Properties predicted by machine learning for real and hypothetical materials (not first-principles results).

Task: estimate the ML-r²SCAN result for Y$_{5}$Si$_{3}$ on H-terminated diamond(111).
Answer: interface energy 0.2 J/m²

Task: estimate the ML-r²SCAN result for Ta$_{3}$B$_{4}$ on GaAs(001).
Answer: interface energy 1.8 J/m²

Task: estimate the ML-r²SCAN result for Ti$_{2}$Cu$_{3}$ on 3C-SiC(110).
Answer: interface energy 1.1 J/m²

Task: estimate the ML-r²SCAN result for PtZn on ZnTe(110).
Answer: interface energy 1.0 J/m²

Q: What does ML-r²SCAN give for HfNi2Ga on BP(110)?
A: The interface energy is 1.3 J/m².

Task: estimate the ML-r²SCAN result for OsO$_{2}$ on diamond(110).
Answer: interface energy 3.1 J/m²

Task: estimate the ML-r²SCAN result for TiZn$_{2}$ on AlGaN$_{2}$(0001).
Answer: interface energy -0.2 J/m²

Q: What does ML-r²SCAN give for ZrAg on InGaAs$_{2}$(001)?
A: The interface energy is -0.8 J/m².

Q: What does ML-r²SCAN give for Ti$_{5}$Ge$_{3}$ on 3C-SiC(110)?
A: The interface energy is 1.9 J/m².

Task: estimate the ML-r²SCAN result for YCu$_{2}$ on InAlP$_{2}$(001).
Answer: interface energy -1.1 J/m²

Q: What does ML-r²SCAN give for Rh$_{2}$Ge on Ga$_{2}$AsSb(001)?
A: The interface energy is 0.5 J/m².

Q: What does ML-r²SCAN give for ZrGa2 on InP(110)?
A: The interface energy is 0.6 J/m².

Task: estimate the ML-r²SCAN result for Ti$_{2}$Pd$_{3}$ on Si(111).
Answer: interface energy -0.2 J/m²

Task: estimate the ML-r²SCAN result for PdCoO$_{2}$ on GaN(10$\bar{1}$0).
Answer: interface energy -0.5 J/m²

Task: estimate the ML-r²SCAN result for WB on CdS(10-10).
Answer: interface energy 1.8 J/m²

Task: estimate the ML-r²SCAN result for Sc3Si5 on 3C-SiC(110).
Answer: interface energy 1.9 J/m²